Note: every value here is a machine-learned estimate of the named method's result; none was calculated or measured. Some random noise has been added.

System: the (Be_{Si} + Ta_{Si}) complex in zinc blende SiGe (long-range-ordered alloy); functional: ML-estimated DFT-HSE06; binding energy of the complex (neutral defects, > 0 is attractive): 0.7 eV.
The ML-estimated DFT-HSE06 number for the binding energy (positive if they attract) (between neutral defects) of a substitutional B impurity at the Si site neighboring interstitial Hf in zinc-blende Si₀.₅Ge₀.₅ (an ordered alloy) is 1.1 eV.
With ML-estimated DFT-r2SCAN, the energy of segregation (dopant at the optimal interface site minus dopant in the semiconductor) for the Sb/SiGe(110) interface with an interstitial Ti atom (remark: an idealized interface) is about -1.0 eV.
The ML-estimated DFT-r2SCAN data give the work of separation after relaxation for the Pt(001)/KCl(110) (rock salt type) stack with 1.06 ML of O between the layers (remark: not checked against measurements) as 0.02 J m-2.
For the In(101)/Mo$_{2}$N(100) (anti-anatase type) interface with B at 0.57 monolayer coverage (remark: not checked against measurements), the work of separation (relaxed, with the impurity staying on whichever surface gives the lower energy) at the ML-estimated DFT-r2SCAN level of theory is about 1.4 J m-2.
For the work of adhesion (energy per area to part the interface into relaxed surfaces, leaving the impurity where the energy is lower) for Cu(111) bonded to IrO$_{2}$(101) (rutile type) with O at an areal density of 6.1 nm^-2 in between (remark: this method has passed no lab check, and failed one on pairs that react), the ML-estimated r2SCAN+rVV10 value is about 2.47 J m-2.
The entry for Sc(0001) bonded to W$_{2}$C(111) (ζ-Fe2N type) with P at an areal density of 11.5 nm^-2 in between (remark: this method has passed no lab check, and failed one on pairs that react) records the ML-estimated r2SCAN+rVV10 separation energy per unit area (after relaxation, impurity kept on the side that minimizes the energy) as 1.65 J m-2.
Density functional theory with ML-estimated r2SCAN+rVV10 puts the separation energy per unit area (after relaxation, impurity kept on the side that minimizes the energy) for an interface holding S impurities at 9.2e14 cm⁻² between TiN(001) and Ta-terminated Ta$_{2}$AlC(0001) (211 MAX type) (remark: this method has passed no lab check, and failed one on pairs that react) at 1.4 J m-2.
For the interstitial binding energy (relative to the existing neutral cluster and a distant neutral interstitial, positive if bound) for the C_i defect held at a cluster of four Sn substituted next to a vacancy in Si, the ML-estimated DFT-HSE06 value is about 3.61 eV.
The total vacancy-dopant binding energy that ML-estimated DFT-HSE06 assigns to a single MgSn2V defect in Ge (remark: all defects neutral) is 2.7 eV.
We report the ML-estimated DFT-HSE06 binding energy (positive if they attract) (between neutral defects) for the Sc interstitial next to a substitutional vanadium impurity in diamond cubic Si as 1.7 eV.
For reference, the ML-estimated r2SCAN+rVV10 work of adhesion (energy per area to part the interface into relaxed surfaces, leaving the impurity where the energy is lower) for Mo(110)/Sr-terminated SrZrO$_{3}$(101) (orthorhombic perovskite type) with 13.4 atoms/nm² of C between film and substrate (remark: this method failed a lab check: a work of adhesion's change between two substrates) is about 1.3 J m-2.
The ML-estimated DFT-HSE06 binding energy of the complex (neutral pair from neutral constituents, > 0 is attractive) for a complex of an O atom occupying a Ge lattice site and a Zr atom occupying a Ge lattice site in zinc-blende SiGe (chemically ordered alloy) is about 1.7 eV.
